Surrogate-model predictions

1. cubic CoAl (100)/trigonal MgAl2C2 (0001) interface: ML-predicted r²SCAN+rVV10 (remark: this method failed a lab check: work of separation) W_sep 4.28 J/m2